a TiPt$_{8}$/3C-SiC(001) Schottky junction was studied in ML-r²SCAN, where its interfacial energy γ equals 0.35 J/m2. V3Pd on AlN(000-1) was studied in ML-r²SCAN, where its interfacial energy γ equals 2.28 J/m2. Within ML-r²SCAN, a Pt$_{2}$Sn$_{3}$/diamond(111) Schottky junction is found to have an interfacial energy γ of 3.87 J/m2. Within ML-r²SCAN, a NiGe/ZnSe(110) Schottky junction is found to have an interfacial energy γ of 1.36 J/m2. Within ML-r²SCAN, a LaPd$_{3}$/CdS(0001) Schottky junction is found to have an interfacial energy γ of -0.46 J/m2. Mo on AlGaN2(000-1) was studied in ML-r²SCAN, where its interfacial energy γ equals 1.45 J/m2. a Ti$_{3}$AlC$_{2}$/AlN(10-10) Schottky junction was studied in ML-r²SCAN, where its interfacial energy γ equals 0.34 J/m2. Within ML-r²SCAN, a Cr$_{3}$Ge/4H-SiC(0001) Schottky junction is found to have an interfacial energy γ of 2.46 J/m2. Within ML-r²SCAN, a Ti$_{2}$Ga/Cd$_{2}$SeTe(001) Schottky junction is found to have an interfacial energy γ of 0.17 J/m2. Within ML-r²SCAN, a Mg/InAlP$_{2}$(110) Schottky junction is found to have an interfacial energy γ of -0.29 J/m2. Within ML-r²SCAN, an IrTe$_{2}$/AlN(0001) Schottky junction is found to have an interfacial energy γ of 2.01 J/m2. a Ti$_{3}$Pt$_{5}$/GaN(000-1) Schottky junction was studied in ML-r²SCAN, where its interfacial energy γ equals 1.50 J/m2. a MoB/AlGaSb$_{2}$(001) Schottky junction was studied in ML-r²SCAN, where its interfacial energy γ equals 1.53 J/m2. Within ML-r²SCAN, an Yb/GaSb(110) Schottky junction is found to have an interfacial energy γ of -2.41 J/m2. Within ML-r²SCAN, Ti5Sn3 on InP(110) is found to have an interfacial energy γ of -0.38 J/m2. a MoNi$_{4}$/SiGe(110) Schottky junction was studied in ML-r²SCAN, where its interfacial energy γ equals -0.22 J/m2. an YPt$_{3}$/β-Ga$_{2}$O$_{3}$(010) Schottky junction was studied in ML-r²SCAN, where its interfacial energy γ equals 0.55 J/m2. Within ML-r²SCAN, a MgRh/AlGaSb$_{2}$(001) Schottky junction is found to have an interfacial energy γ of -0.17 J/m2. Ta5Si3 on AlGaAs2(001) was studied in ML-r²SCAN, where its interfacial energy γ equals 1.41 J/m2. a TaC/AlGaN$_{2}$(000-1) Schottky junction was studied in ML-r²SCAN, where its interfacial energy γ equals -0.28 J/m2. a Hf$_{5}$Sn$_{3}$/GaSb(001) Schottky junction was studied in ML-r²SCAN, where its interfacial energy γ equals 0.34 J/m2. TaRu on Si(001), with segregated Sb was studied in ML-r²SCAN, where its interfacial energy γ equals 0.30 J/m2. an AgZn/InAs(001) Schottky junction was studied in ML-r²SCAN, where its interfacial energy γ equals 0.65 J/m2. Within ML-r²SCAN, a MoB/ZnS(001) Schottky junction is found to have an interfacial energy γ of 1.90 J/m2.